Rough figures, taken from calculations and perturbed at random

Q: What does approximate HSE06 give for O on the N sublattice in the first coordination shell of a single O atom replacing N in β-Si3N4 (remark: the host may rearrange around O_N–O_N(-2); the host may rearrange around O_N(-1))?
A: The charge-conserving binding energy for O_N(-1) + O_N(-1) → O_N–O_N(-2) is 0.69 eV.

Q: What does approximate HSE06 give for a Ta atom occupying a Hf site beside Ca at a Hf site in monoclinic HfO2 (P21/c) (remark: the host may rearrange around Ca_Hf–Ta_Hf(+1); the host may rearrange around Ca_Hf(0))?
A: The binding energy (positive if they attract) (Ca_Hf(0) + Ta_Hf(+1) → Ca_Hf–Ta_Hf(+1)) is 0.08 eV.

Task: estimate the approximate HSE06 result for Sb on Si's site next to interstitial Ni in silicon.
Answer: complex binding energy with E_F at the valence band's top -0.13 eV

Q: What does approximate HSE06 give for a Ti atom occupying an Al site paired with Zn on the Al site in wurtzite AlN (P63mc)?
A: The binding energy (positive if they attract) (Ti_Al(0) + Zn_Al(-1) → Ti_Al–Zn_Al(-1)) is -0.02 eV.

Q: What does approximate HSE06 give for nitrogen in place of one oxygen atom beside substitutional germanium on the zirconium sublattice in monoclinic ZrO2 (P21/c) (remark: the host may rearrange around N_O(+3))?
A: The binding energy (positive if they attract) (Ge_Zr(0) + N_O(+3) → Ge_Zr–N_O(+3)) is 2.5 eV.

Task: estimate the approximate HSE06 result for F on O's site next to Mg on In's site in cubic In2O3.
Answer: charge-conserving binding energy for F_O(+1) + Mg_In(0) → F_O–Mg_In(+1) -0.01 eV

Q: What does approximate HSE06 give for the S_N-Zn_Ga pair in wurtzite GaN?
A: The binding energy of the complex formed via S_N(+1) + Zn_Ga(-1) → S_N–Zn_Ga(0) is 0.85 eV.

Task: estimate the approximate HSE06 result for the N_P-V_In complex in zinc-blende InP (remark: N_P–v_In can rearrange into a lower defect; v_In can rearrange into a lower defect).
Answer: fixed-charge binding energy (q = -2) 0.3 eV